Properties predicted by machine learning for known or invented materials (not simulated directly).

[ML-r2SCAN with HSE06 band edges] PtSn4/O-terminated diamond(110) (remark: this method failed a lab check): n-type Schottky barrier height = 3.8 eV
[ML-r2SCAN with HSE06 band edges] YAs on CdSe(0001) (remark: this method failed a lab check): n-type Schottky barrier height = -0.3 eV
[ML-r2SCAN with HSE06 band edges] MoP/ZnO(10-10) (remark: this method failed a lab check): n-type Schottky barrier height = -0.1 eV
[ML-r2SCAN with HSE06 band edges] Zr2Ga/GaSb(110) (remark: this method failed a lab check): n-type Schottky barrier height = 0.3 eV
[ML-r2SCAN with HSE06 band edges] Pt3In/α-Ga2O3(11-20) (remark: this method failed a lab check): n-type Schottky barrier height = 1.1 eV
[ML-r2SCAN with HSE06 band edges] ZrGe/3C-SiC(001) (remark: this method failed a lab check): n-type Schottky barrier height = 0.4 eV
[ML-r2SCAN with HSE06 band edges] Zr5Si3/AlN(0001) (remark: this method failed a lab check): n-type Schottky barrier height = 2.1 eV
[ML-r2SCAN with HSE06 band edges] Pd2Ge/β-Ga2O3(100) (remark: this method failed a lab check): n-type Schottky barrier height = 0.7 eV